{"formula": "a-TeSrSiON (21.4 at.% Te, 13.4 at.% Sr, 7.1 at.% Si, 33.7 at.% O and 24.4 at.% N)", "xc": "ML-r2SCAN+rVV10", "remark": "a learned potential made the glass", "elastic modulus (E) [GPa]": 49}
{"formula": "magnesium tetraphosphide (MgP4)", "sg": "P41212", "xc": "ML-r2SCAN", "κ_L (avg., isotopically pure, 300 K, r2SCAN-BTE) [W m-1 K-1]": 5}
{"formula": "Si6SrY2", "sg": "P6/mmm", "xc": "ML-r2SCAN", "unscreened plasma frequency [eV]": 5.7}
{"formula": "Ba2Ge4LaPt2", "sg": "P21/c", "xc": "ML-r2SCAN", "estimated E_g [eV]": 0.0}
{"formula": "CuZn(110)/Ti-terminated Ti5Si3(0001)", "xc": "ML-r2SCAN+rVV10", "remark": "this method failed a lab check", "interface separation energy [J m-2]": 3.0}
{"formula": "interface between FeSn and diamond(001)", "xc": "ML-r2SCAN", "interface energy [J m-2]": 4.3}
{"formula": "amorphous yttrium tellurium oxide (Y0.68Te0.32O1.66)", "xc": "ML-r2SCAN", "remark": "a learned potential made the glass", "ε_s": 18}
{"formula": "(331) AlInPd2 surface", "sg": "Fm-3m", "xc": "an ML model of the study of adsorption in HSE06+D4 (starting from r2SCAN's structures)", "S adsorption energy (HSE06+D4) [eV]": -1.4}
{"formula": "As3Ga4P", "sg": "P-4m2", "case": "temperature: 300", "xc": "ML-r2SCAN", "κ_L (avg., isotopically pure, 300 K, r2SCAN-BTE) [W m-1 K-1]": 38}
{"formula": "TlY(CO3)2", "sg": "P3", "xc": "ML-HSE06", "estimated E_g [eV]": 5.5}
{"formula": "KO12Se2V3", "sg": "P63", "xc": "ML-HSE06", "estimated E_g [eV]": 3.9}
{"formula": "(101) AuBS4Zn2 surface", "sg": "I-42m", "case": "from the bulk band edges", "xc": "ML-HSE06", "VBM depth below vacuum [eV]": 6.2}